Machine-learning estimates, not calculations

1. α-GaN, complex of manganese on the gallium site and an oxygen interstitial: ML-HSE binding energy (positive if they attract) (Mn_Ga(+2) + O_i(0) → Mn_Ga–O_i(+2)) 0.67 eV